Surrogate-model predictions

ML-HSE06 gives the first-neighbour pair formed by the F interstitial and substitutional Y on the Hf site in polar orthorhombic HfO2 (remark: shallow levels aren't counted) a CBM-referenced depth of ε(0/-1) of 4.9 eV.

ML-HSE06 gives As on interstitial sites in charge state +1 in WS2 (P63/mmc) (bulk 2H) a hopping barrier for long-range diffusion of 0.91 eV.

ML-HSE06 gives a complex of a single Si atom replacing As and La on the Ga sublattice at nearest-neighbour separation in zinc-blende GaAs (remark: shallow levels aren't counted) a transition level above valence band (0/-1) of 0.25 eV.

estimated HSE06 gives the nearest-neighbour pair of a single Te atom replacing Ge and the Na interstitial in germanium (remark: shallow levels aren't counted) a +3/+1 level relative to the VBM of 0.41 eV.

estimated HSE06 gives Li on Zr's site next to Na on Zr's site in monoclinic ZrO2 (remark: shallow levels aren't counted) a -1/-2 thermodynamic level (from VBM) of 1.24 eV.

estimated HSE06 predicts that Cd on La's site next to Cu on La's site in hexagonal La2O3 (P-3m1) has a binding energy for E_F pinned at the conduction band's bottom of -0.46 eV.

ML-predicted r2SCAN predicts that mobile interstitial Sc in the +3 charge state in zinc-blende InP has a migration energy of 1.56 eV.

estimated HSE06 predicts that a Si interstitial beside a Co_i interstitial in diamond cubic Si (Fd-3m) has an association energy for Co_i(0) + Si_i(0) → Co_i–Si_i(0) of 1.56 eV.

surrogate r2SCAN gives Cl_i with charge -1 in MgO (rock-salt) a migration energy of 1.63 eV.

ML-predicted HSE predicts that a Ge atom occupying a Si lattice site adjacent to vanadium at an interstitial site in low quartz (silicon(IV) oxide) (remark: shallow levels aren't counted) has an acceptor ionization energy (0/-1) of 6.22 eV.

ML-predicted HSE06 predicts that the C_Mo-O_S pair in 2H-MoS2 has a binding energy evaluated at mid-gap of 0.27 eV.

ML-HSE06 gives Be at a site normally held by Al next to Ca substituting for Al in α-Al2O3 (remark: shallow levels aren't counted) a transition level for -1/-2 relative to the VBM of 2.12 eV.